Machine-learning estimates, not calculations

o-hafnium dioxide (space group Pca21), O_{i}-v_{Hf} by ML-predicted HSE06 → binding energy (positive if they attract) (Fermi level at the conduction band's bottom) -0.18 eV